Surrogate-model predictions for possibly hypothetical materials.

When chromium indium gallium oxide (Cr2InGaO6) (space group R3, no. 146) is calculated with ML-r2SCAN+U, the mn* parallel to the (001) plane is 1.3 m0.